Crystal, Symmetry, Functional, Strongest infrared line [cm-1]
CsAlMo2O8, No. 147, ML-r2SCAN+U and HSE06, 817
CaTi2SnO6, I4mm, ML-r²SCAN, 332